Ti (P63/mmc), dilute Mn solute / ML-r²SCAN / heat of solution with respect to the pure elemental solute 0.1 eV
Bi15Sc16GaO48 (0001) surface (R3, rhombohedral), from the bulk band edges / ML-HSE06 / valence band maximum below the vacuum level 5.6 eV
Sr2AlGeP (P21/m), B on Ge's site / ML-DD-RSH-CAM (remark: further charges may be stable) / (0/-) level relative to the valence band maximum 0.4 eV
K4IrO4 (I4/m, tetragonal), at 300 kelvin / ML-r²SCAN / isotopically pure κ_ph 2.1 W/mK
β-Al1.75Lu0.25O3/β-AlGa0.75In0.25O3 heterojunction, (010) orientation, at the in-plane lattice constant of β-Al0.25Ga1.75O3 / an ML model of a dielectric-dependent hybrid with spin–orbit coupling (remark: this method failed a lab check) / CBO (second layer − the first layer) -1.3 eV
HfSc3TiIn2N5 (P-6m2, hexagonal) / ML-r²SCAN / B_0 154 GPa
ZnO/Zn0.8125Mg0.1875O heterojunction, (0001) orientation, at the in-plane lattice constant of AlN / ML-HSE06 with spin–orbit coupling (remark: this method failed a lab check) / VBO (first layer − the second layer) 0.2 eV
Na4B9S9 (010) surface (P-1, triclinic), from the bulk band edges / ML-HSE06 / valence band maximum below the vacuum level 5.8 eV